Surrogate-model predictions

Within ML-r²SCAN+rVV10, I4/mcm Co2B(211) on Im-3m Li(100) is found to have a W_sep of 2.6 J/m^2.
Within ML-r²SCAN+rVV10, Pa-3 PtP2(100) on F-43m ZnSe(110) is found to have a W_sep of 0.9 J/m^2.
hexagonal niobium diboride (112̄0)/rhombohedral zinc hexafluorostannate (011̄2) was studied in ML-r²SCAN+rVV10 (remark: this method failed a lab check: work of separation), where its W_sep equals 0.7 J/m^2.
hexagonal close-packed osmium(101̄0)/orthorhombic zinc silicon nitride (010) was studied in ML-r²SCAN+rVV10 (remark: this method failed a lab check: work of separation), where its W_sep equals 2.5 J/m^2.
P42/mnm SnO2(101) on Cmc21 Mg2PN3(100) was studied in ML-r²SCAN+rVV10, where its W_sep equals 2.4 J/m^2.
Within ML-r²SCAN+rVV10, hexagonal aluminum nitride (112̄0)/B3 beryllium telluride (110) is found to have a W_sep of 0.8 J/m^2.
orthorhombic Nb₃B₄(001)/tetragonal Ta₄N₅(001) was studied in ML-r²SCAN+rVV10, where its W_sep equals 3.3 J/m^2.
hexagonal Ti₃Se₄(101̄0)/β-DyH₂(111) was studied in ML-r²SCAN+rVV10, where its W_sep equals 1.4 J/m^2.
calcium(111) in contact with zirconia(110) (polar orthorhombic hafnia type) was studied in ML-r²SCAN+rVV10 (remark: this method failed a lab check: a work of adhesion's change between two substrates), where its W_sep equals 1.6 J/m^2.
cubic neodymium hexaboride (111)/A15 Nb₃Au(110) was studied in ML-r²SCAN+rVV10, where its W_sep equals 3.3 J/m^2.
orthorhombic zinc silicon nitride (010)/monoclinic tantalum oxynitride (100) was studied in ML-r²SCAN+rVV10, where its W_sep equals 3 J/m^2.
C2/m Pt3Si(10-1) on R-3m RbLaO2(10-14) was studied in ML-r²SCAN+rVV10 (remark: this method failed a lab check: work of separation), where its W_sep equals 1.6 J/m^2.
Within ML-r²SCAN+rVV10, tetragonal BaNb₄O₆(001)/bct indium(101) is found to have a W_sep of 0.8 J/m^2.
face-centered cubic platinum(100)/face-centered cubic gold(100) was studied in ML-r²SCAN+rVV10, where its W_sep equals 3.4 J/m^2.
Within ML-r²SCAN+rVV10, cubic Cu₃Au(100)/hexagonal LaCu₂(101̄1) is found to have a W_sep of 2.8 J/m^2.
thallium(0001) in contact with rock salt-structured scandium nitride (001) was studied in ML-r²SCAN+rVV10 (remark: this method failed its lab check), where its W_sep equals 0.7 J/m^2.
Within ML-r²SCAN+rVV10, lead(111) in contact with berlinite-structured gallium phosphate (011̄2) (remark: this method failed a lab check: a work of adhesion's change between two substrates) is found to have a W_sep of 0.3 J/m^2.
rhombohedral thallium bismuth sulfide (0001)/orthorhombic Sr₂SnS₄(100) was studied in ML-r²SCAN+rVV10, where its W_sep equals 0.6 J/m^2.
Within ML-r²SCAN+rVV10, orthorhombic vanadium monoboride (010)/cubic ScNiSb(100) (remark: this method failed a lab check: work of separation) is found to have a W_sep of 3.2 J/m^2.
Within ML-r²SCAN+rVV10, Fddd TiSi2(010) on Pm-3m ScAl3(111) is found to have a W_sep of 2.6 J/m^2.
Within ML-r²SCAN+rVV10, cubic titanium nitride (100)/tetragonal lanthanum oxyfluoride (100) (remark: this method failed a lab check: work of separation) is found to have a W_sep of 1 J/m^2.
Within ML-r²SCAN+rVV10, tantalum(110) in contact with molybdenum disilicide-structured molybdenum disilicide (110) (remark: this method has passed no lab check, and failed one on pairs that react) is found to have a W_sep of 4.7 J/m^2.
Within ML-r²SCAN+rVV10, 3C-Ag(110)/hexagonal AuSn(101̄1) is found to have a W_sep of 1.9 J/m^2.
Within ML-r²SCAN+rVV10, hexagonal tungsten mononitride (101̄0)/B2 PrCd(111) is found to have a W_sep of 2.2 J/m^2.
Fm-3m Ir2P(110) on Pm-3m FeCo(110) was studied in ML-r²SCAN+rVV10, where its W_sep equals 4.5 J/m^2.
Pm-3m Ni3Ge(100) on Fm-3m BaF2(110) was studied in ML-r²SCAN+rVV10 (remark: this method failed a lab check: work of separation), where its W_sep equals 0.6 J/m^2.
cubic tantalum carbide (100)/hexagonal niobium gallium carbide (0001) was studied in ML-r²SCAN+rVV10, where its W_sep equals 4 J/m^2.
B1 terbium monotelluride (100)/tetragonal Cu₂CdSiTe₄(001) was studied in ML-r²SCAN+rVV10 (remark: this method failed a lab check: work of separation), where its W_sep equals 0.9 J/m^2.
rhombohedral CuRhO₂(101̄1)/cubic argon(111) was studied in ML-r²SCAN+rVV10, where its W_sep equals 0.3 J/m^2.
cubic lanthanum hafnate (110)/orthorhombic calcium titanate (001) was studied in ML-r²SCAN+rVV10, where its W_sep equals 0.9 J/m^2.
Within ML-r²SCAN+rVV10, hexagonal Ti₃Se₄(101̄0)/orthorhombic LaRh(010) is found to have a W_sep of 1.2 J/m^2.
Within ML-r²SCAN+rVV10, MgCu2-type ZrW₂(110)/orthorhombic lanthanum ferrite (100) (remark: this method failed a lab check: work of separation) is found to have a W_sep of 3 J/m^2.